Surrogate-model predictions for possibly hypothetical materials

When N substituting for S (N_S) in Cu2BeSiS4 [#121] is calculated with ML-HSE06 (remark: further charges may be stable), the acceptor ionization energy (0/1−) is 0.6 eV.